Estimated by a model fitted to DFT

Calculations on a complex of one W atom in an interstitial position and substitutional P on the W site at nearest-neighbour separation in 2H-WS2 (space group P63/mmc) with estimated HSE06 yield a binding energy of the pair in charge state 0 of 1.3 eV. With ML-estimated HSE06, we obtain for the Nb_Hf substitutional defect paired with Cu on the Hf sublattice at nearest-neighbour distance in monoclinic HfO2 a binding energy in the neutral charge state of 3.3 eV. With ML-predicted HSE06, we obtain for a single Cu atom replacing La in the first coordination shell of Zn on the La sublattice in hexagonal La2O3 (space group P-3m1) a E_B (neutral) of 0.79 eV. With ML-HSE06, we obtain for the Ge_In-Ni_In pair in bixbyite In2O3 an energy released by the reaction Ge_In(+1) + Ni_In(-1) → Ge_In–Ni_In(0) of 0.39 eV. Calculations on a complex of Cl in place of one O atom and a vacant Si site in orthorhombic Si2N2O with ML-estimated HSE06 yield a fixed-charge binding energy (q = -2) of 4.99 eV. With ML-HSE06, we obtain for the Se-on-N substitution paired with the Ga interstitial at nearest-neighbour distance in wurtzite GaN a binding energy of the neutral pair of -0.15 eV. With ML-HSE06, we obtain for the 1NN complex of a vacancy on the C sublattice with Pd substituting for Si in 4H-SiC an energy lowering upon pairing, Pd_Si(0) + v_C(+2) → Pd_Si–v_C(+2) of 1.77 eV. Calculations on S on O's site next to W on Ga's site in β-Ga2O3 (space group C2/m) with ML-predicted HSE06 yield a binding energy (attraction positive) for S_O(0) + W_Ga(+2) → S_O–W_Ga(+2) of -0.17 eV. With ML-HSE06, we obtain for a vacancy on the arsenic site beside a zinc atom occupying a boron site in zinc-blende BAs a binding energy, neutral complex from neutral partners of 3.07 eV. Calculations on the Hf-on-Ga substitution and Al substituting for Ga side by side in InGaZnO4 (space group P2/m) (an ordered alloy) with ML-estimated HSE06 yield a binding energy (positive if they attract) (between neutral defects) of 0.08 eV. With surrogate HSE06, we obtain for As on O's site next to La on Ge's site in quartz-type GeO2 a binding energy (positive if they attract) (As_O(+2) + La_Ge(+1) → As_O–La_Ge(+3)) of 4.37 eV. Calculations on one Sn atom in place of a host Al atom and a single S atom replacing O on neighbouring sites in alpha-Al2O3 with ML-estimated HSE06 yield a binding energy with pair and constituents neutral of 0.52 eV. Calculations on S on Se's site next to Sb on Zn's site in zinc-blende ZnSe (space group F-43m) with ML-estimated HSE06 yield a complex binding energy with E_F at the conduction band's bottom of 0.35 eV. Calculations on N on the O sublattice paired with Ti on the Zr sublattice at nearest-neighbour distance in HfZrO4 (space group Pc) (an ordered alloy) with surrogate HSE06 yield a binding energy of the pair in charge state -1 of 0.21 eV. Calculations on lanthanum in place of one molybdenum atom paired with silicon in place of one molybdenum atom in molybdenite (MoS2) (space group P63/mmc) with ML-estimated HSE06 yield a binding energy when E_F lies at the valence band's top of 1.1 eV. With ML-estimated HSE06, we obtain for F on O's site next to Hf on Zn's site in wurtzite ZnO (space group P63mc) a charge-neutral pair binding energy of -0.76 eV.